Machine-learning estimates, not calculations

Calculations on the In_Si-O_C complex in zinc-blende SiC with surrogate HSE06 yield a binding energy of the complex formed via In_Si(-1) + O_C(+2) → In_Si–O_C(+1) of 2.09 eV. With estimated HSE06, we obtain for a single Co interstitial in the first coordination shell of the Cr_i defect in monoclinic HfO2 (P21/c) a binding energy for Co_i(-1) + Cr_i(-2) → Co_i–Cr_i(-3) of 0.31 eV. With ML-HSE06, we obtain for the Br_O substitutional defect directly beside one Al atom in place of a host Hf atom in HfZrO4 (Pc) (an ordered alloy) (remark: shallow levels aren't counted) a transition level below conduction band (+3/+2) of 4.92 eV. Calculations on As migration by the vacancy mechanism in Si (Fd-3m) (diamond-cubic, on Si's site, paired with a vacancy of Si, charge +1) with ML-r2SCAN yield a diffusion barrier of 1.18 eV. Calculations on Sr on the Zr sublattice next to Li substituting for Zr in monoclinic ZrO2 with ML-predicted HSE06 yield a neutral complex dissociation energy of 1.6 eV. With estimated HSE06, we obtain for a Cl atom occupying an O site paired with Mo on the Ga site in beta-Ga2O3 (remark: shallow levels aren't counted) a ε(+2/+1) − E_V of 2.57 eV. Calculations on K substituting for Si paired with an O_i interstitial in α-quartz SiO2 with surrogate HSE06 (remark: shallow levels aren't counted) yield a E(-1/-2) − E_VBM of 3.73 eV. Calculations on a nearest-neighbor pair of sodium substituting for zinc and iron on the zinc site in wurtzite ZnO with ML-estimated HSE06 yield a binding energy for Fe_Zn(+1) + Na_Zn(-1) → Fe_Zn–Na_Zn(0) of 0.63 eV.